Estimates for ideal, clean interfaces

surrogate r2SCAN+rVV10 run on tetragonal NbP(103)/rhombohedral Pd20Te7(11-20) junction finished: work of interfacial separation = 2.48 J/m²
surrogate r2SCAN+rVV10 run on Pb(111) on NaTaO3(001) (orthorhombic perovskite structure) (remark: this method failed a lab check: a work of adhesion's change between two substrates) finished: work of separation (WoS) = 0.37 J/m²